Compound  Space group  Theory  ε(0)
CsMg3ZnP3  Pmm2  ML-r²SCANh  12.6
InAs4P5  Imm2  ML-r²SCAN and r²SCAN+rVV10  13.2
ErCo2AlO6  C2/c  ML-DFT-r2SCAN  13.2
ScU2Ta3O15  Imm2  ML-DFT-r2SCAN  35.9
Ag7MgZrTa7O24  R3  ML-r²SCANh  65.3
gadolinium aluminate  Pm-3m  ML-DFT-HSE06  43.7
Cs2InSb2  Pnma  ML-r²SCAN and r²SCAN+rVV10  10.5
Sr2TmSbO6  P-1  ML-DFT-r2SCAN  17.1
barium gallate  P-3  ML-DFT-r2SCAN  11.8
AlGa6FeO12  P1  ML-DFT-r2SCAN  12.7
CuCrTiO4  C2/m  ML-r²SCAN+U, with HSE06's ε∞  22.2
C10H14N2O6  C2  ML-DFT-r2SCAN  4.02
GdZnBr5  C2/c  ML-PBE0  7.2
Ba3ReO5Cl2  Cmcm  ML-r²SCAN+U and HSE06  10.9
CsSi(As2O7)F  P2_1  ML-DFT-r2SCAN  6.39
AgCN4H4  P-1  ML-r²SCAN and r²SCAN+rVV10  6.27